* NaCuAl2Te4 (Pc): ML-hybrid DFT (HSE06) estimated band gap Eg 2.51 eV
* Au8CrSb7F48 (P-1): ML-hybrid DFT (HSE06) estimated band gap Eg 1.62 eV
* C2Cl2N6 (P21/c): ML-hybrid DFT (HSE06) estimated band gap Eg 4.68 eV
* MgZnS2 (Pmn21): ML-hybrid DFT (HSE06) estimated band gap Eg 3.86 eV